entry: CsLiEuTaO5 | ML-estimated static dielectric constant | 7.6

entry: LuNa5S2O8 | ML-estimated static dielectric constant | 7.9